Learned estimates of DFT results (not calculations).

crystalline NbWC2/Al2O3 interface; ML-r2SCAN meta-GGA (remark: a learned potential made the glass; this method failed a lab check); metal gate effective work function: 4.07 eV
largely disordered PtW on amorphous ZrO2 with 4.5 O/nm² between them; ML-r2SCAN meta-GGA (remark: a learned potential made the glass; this method failed a lab check); metal gate effective work function: 4.75 eV
crystalline W3TaC4/Al2O3 interface; ML-r2SCAN meta-GGA (remark: a learned potential made the glass; this method failed a lab check); metal gate effective work function: 4.03 eV
crystalline Fe on amorphous ZrO2; ML-r2SCAN meta-GGA (remark: a learned potential made the glass; this method failed a lab check); metal gate effective work function: 4.27 eV
crystalline Nb3Y on amorphous HfO2 with 4.5 O/nm² between them; ML-r2SCAN meta-GGA (remark: a learned potential made the glass; this method failed a lab check); metal gate effective work function: 3.51 eV
LuPb/HfSiO4 interface; ML-r2SCAN meta-GGA (remark: a learned potential made the glass; this method failed a lab check); metal gate effective work function: 3.74 eV
Re3Sn/ZrO2 interface; ML-r2SCAN meta-GGA (remark: a learned potential made the glass; this method failed a lab check); metal gate effective work function: 4.42 eV
Ni3Ga/ZrO2 interface, interfacial oxygen 2 nm⁻²; ML-r2SCAN meta-GGA (remark: a learned potential made the glass; this method failed a lab check); metal gate effective work function: 4.51 eV
Ta3In/ZrO2 interface, interfacial oxygen 2 nm⁻²; ML-r2SCAN meta-GGA (remark: a learned potential made the glass; this method failed a lab check); metal gate effective work function: 3.93 eV
Tc3Ni/HfO2 interface; ML-r2SCAN meta-GGA (remark: a learned potential made the glass; this method failed a lab check); metal gate effective work function: 4.17 eV
Mo3Cr/ZrO2 interface; ML-r2SCAN meta-GGA (remark: a learned potential made the glass; this method failed a lab check); metal gate effective work function: 4.00 eV
Ca3Al on amorphous Al2O3; ML-r2SCAN meta-GGA (remark: a learned potential made the glass; this method failed a lab check); metal gate effective work function: 3.24 eV
crystalline Ba3WN4 on amorphous Al2O3; ML-r2SCAN meta-GGA (remark: a learned potential made the glass; this method failed a lab check); metal gate effective work function: 3.45 eV
Ir3Ba/SiO2 interface; ML-r2SCAN meta-GGA (remark: a learned potential made the glass; this method failed a lab check); metal gate effective work function: 3.03 eV
Ti3Ru/SiO2 interface; ML-r2SCAN meta-GGA (remark: a learned potential made the glass; this method failed a lab check); metal gate effective work function: 3.75 eV
La3Au/ZrO2 interface; ML-r2SCAN meta-GGA (remark: a learned potential made the glass; this method failed a lab check); metal gate effective work function: 3.57 eV
ReGa/SiO2 interface; ML-r2SCAN meta-GGA (remark: a learned potential made the glass; this method failed a lab check); metal gate effective work function: 4.23 eV
Re3Hf/HfSiO4 interface; ML-r2SCAN meta-GGA (remark: a learned potential made the glass; this method failed a lab check); metal gate effective work function: 4.09 eV
MgMo/ZrO2 interface; ML-r2SCAN meta-GGA (remark: a learned potential made the glass; this method failed a lab check); metal gate effective work function: 3.56 eV
Ru3Lu/HfO2 interface, interfacial oxygen 2 nm⁻²; ML-r2SCAN meta-GGA (remark: a learned potential made the glass; this method failed a lab check); metal gate effective work function: 4.06 eV
crystalline OsZr on amorphous HfO2; ML-r2SCAN meta-GGA (remark: a learned potential made the glass; this method failed a lab check); metal gate effective work function: 3.71 eV
crystalline Ag3Cu/Al2O3 interface; ML-r2SCAN meta-GGA (remark: a learned potential made the glass; this method failed a lab check); metal gate effective work function: 4.36 eV
CrY on amorphous SiO2; ML-r2SCAN meta-GGA (remark: a learned potential made the glass; this method failed a lab check); metal gate effective work function: 3.19 eV
Ru3Pd/Al2O3 interface; ML-r2SCAN meta-GGA (remark: a learned potential made the glass; this method failed a lab check); metal gate effective work function: 4.62 eV